Estimated by a model fitted to DFT

the Bi (0001)–rock salt-structured HfC (110) interface was studied in estimated r²SCAN+rVV10 (remark: this method has passed no lab check, and failed one on pairs that react), where its work of separation equals 1.79 J m-2. Within estimated r²SCAN+rVV10, Sb2Te (0001) grown on CaMg2Sb2 (0001) (remark: this method failed a lab check: work of separation) is found to have a work of separation of 0.36 J m-2. Within estimated r²SCAN+rVV10, R-3m CuInO2(01-12) on Fm-3m PbTe(110) is found to have a work of separation of 0.62 J m-2. Within estimated r²SCAN+rVV10, BaBiO3 (010) grown on KHoS2 (10-14) is found to have a work of separation of 0.99 J m-2. Within estimated r²SCAN+rVV10, Pm-3m ScPd3(100) on Pnma SrSnO3(010) (remark: this method failed a lab check: work of separation) is found to have a work of separation of 3.27 J m-2. TaRu (101) grown on hexagonal BN (0001) was studied in estimated r²SCAN+rVV10 (remark: this method failed a lab check: work of separation), where its work of separation equals 0.79 J m-2. Within estimated r²SCAN+rVV10, Tc (0001) grown on Ag (100) is found to have a work of separation of 2.95 J m-2. MoSi2 (110) grown on FeSn (0001) was studied in estimated r²SCAN+rVV10, where its work of separation equals 3.87 J m-2.